Calculated results with some random noise added

approximate HSE06 run on 2H-S₂W (P6₃/mmc), vacancy–Mo complex (VW–MoW) finished: Eb for (Mo_W-V_W)²⁻ from Mo_W⁰ + V_W²⁻ (isolated defects minus complex) = 0.29 eV
approximate HSE06 run on diamond-cubic Ge (Fd3̄m), N–C complex (NGe–CGe) finished: Eb for neutral pair from neutral constituents (isolated defects minus complex) = 1.07 eV